Machine-learning estimates, not calculations

Al on C's site next to interstitial N in C (Fd-3m) was studied in ML-predicted HSE06, where its binding energy of the neutral pair equals 3 eV. Within ML-predicted HSE06, interstitial Cu next to interstitial Ni in beta-Ga2O3 (C2/m) is found to have an association energy for Cu_i(+2) + Ni_i(+2) → Cu_i–Ni_i(+4) of -1.18 eV. Li on C's site next to interstitial F in 4H-SiC (P63mc) was studied in ML-predicted HSE06, where its pair binding energy (Li_C(0) + F_i(+1) → Li_C–F_i(+1)) equals 3.18 eV. Within estimated HSE06, C at an O site next to an extra, interstitial Na atom in α-Al2O3 is found to have a binding energy (positive if they attract) (C_O(-2) + Na_i(+1) → C_O–Na_i(-1)) of 1.68 eV.